Surrogate-model predictions

| Formula | Symmetry | Case | Functional | Remark | Result |
|---|---|---|---|---|---|
| C | Fd-3m | complex of a barium atom occupying a carbon site and a phosphorus atom occupying a carbon site | estimated HSE06 | - | binding energy (attraction positive) for Ba_C(0) + P_C(+1) → Ba_C–P_C(+1) 1.25 eV |
| CaF2 | Fm-3m | first-neighbour pair formed by substitutional P on the F site and Si substituting for Ca | ML-predicted HSE06 | shallow levels aren't counted | thermodynamic charge transition level (+2/+1) from the valence band 4.05 eV |
| monoclinic ZrO2 | - | Cl on O's site next to P on O's site | surrogate HSE06 | shallow levels aren't counted | +8/+6 level, VBM-referenced 1.23 eV |
| zinc-blende GaAs | - | substitutional Ag on the Ga sublattice paired with substitutional Na on the Ga sublattice | ML-HSE06 | - | binding energy, neutral complex from neutral partners 0.47 eV |
| polar orthorhombic HfO2 | - | N atom at an interstitial site beside Ta at a Hf site | ML-estimated HSE06 | - | defect-pair binding energy for Ta_Hf(-2) + N_i(-1) → Ta_Hf–N_i(-3) 0.37 eV |
| α-Ge | - | K_i defect directly beside Bi at a site normally held by Ge | ML-HSE06 | - | binding energy for Bi_Ge(+1) + K_i(+1) → Bi_Ge–K_i(+2) -0.24 eV |
| diamond cubic Si | Fd-3m | V_Si-Mn_i pair | ML-estimated HSE06 | - | binding energy of the neutral pair 3.11 eV |
| quartz (SiO2) | P3221 | Be_Si-F_O complex | estimated HSE06 | - | reaction energy gain for Be_Si(-2) + F_O(+1) → Be_Si–F_O(-1) 4.44 eV |
| wurtzite GaN | P63mc | Sc in place of one Ga atom beside substitutional Ca on the Ga sublattice | ML-HSE06 | shallow levels aren't counted | position of the 0/-1 level above the VBM 0.52 eV |
| cubic GaP | - | Sn on the Ga sublattice next to Ta at a site normally held by Ga | ML-HSE06 | - | binding energy (positive if they attract) (Sn_Ga(+1) + Ta_Ga(+1) → Sn_Ga–Ta_Ga(+2)) -0.26 eV |
| β-Ga2O3 | - | nearest-neighbor pair of a N interstitial and the O vacancy | surrogate HSE06 | - | binding energy of the complex formed via v_O(+2) + N_i(+1) → v_O–N_i(+3) -0.09 eV |
| 3C-SiC | - | interstitially diffusing Y with charge +3 | surrogate r2SCAN | - | energy barrier for diffusion (excluding formation) 2.82 eV |
| wurtzite AlN | P63mc | Y at an Al site beside substitutional O on the N sublattice | surrogate HSE06 | - | binding energy of the -1 complex 0.95 eV |
| BN | F-43m | Y_i carrying total charge +3, zinc-blende | surrogate r2SCAN | - | kinetic barrier to long-range diffusion 2.6 eV |
| θ-Al2O3 | - | Ga at an Al site paired with Sr at an Al site | ML-HSE06 | shallow levels aren't counted | transition level above valence band (0/-1) 1.21 eV |
| bulk 2H-MoS2 | - | 1NN complex of Zr at a site normally held by Mo with Zn occupying one Mo site | ML-predicted HSE06 | shallow levels aren't counted | -2/-3 thermodynamic level (from VBM) 1.17 eV |
| ZnSe | F-43m | Pd migration by the interstitial mechanism, zinc-blende, charge +2 | surrogate HSE06 | - | activation energy for migration 0.67 eV |
| rhombohedral LaAlO3 | - | Sn at a La site beside S substituting for O | ML-estimated HSE06 | - | complex binding energy for total charge +5 0.57 eV |
| WSe2 | P63/mmc | S in interstitial configuration in charge state 0, bulk 2H | estimated r2SCAN | - | energy barrier for diffusion (excluding formation) 1.02 eV |
| bixbyite Y2O3 | - | one Cu atom in an interstitial position and the Zr-on-Y substitution side by side | ML-HSE06 | - | binding energy of the pair in charge state +2 0.02 eV |
| hexagonal La2O3 | - | 1NN complex of the Cl-on-O substitution with Ti on the La sublattice | surrogate HSE06 | - | binding energy at E_F = mid-gap 0.63 eV |
| ZnS | - | interstitial Be atoms, q = +2, zinc-blende | estimated r2SCAN | - | kinetic barrier to long-range diffusion 0.8 eV |
| SiGe, ordered as zinc blende (the real alloy is random) | - | substitutional boron on the germanium sublattice paired with scandium replacing a germanium atom | ML-estimated HSE06 | - | fixed-charge binding energy for B_Ge(-1) + Sc_Ge(-1) → B_Ge–Sc_Ge(-2) -0.15 eV |
| zinc-blende InP | F-43m | interstitial C next to interstitial Co | ML-HSE06 | - | pair binding energy (C_i(0) + Co_i(+1) → C_i–Co_i(+1)) 0.82 eV |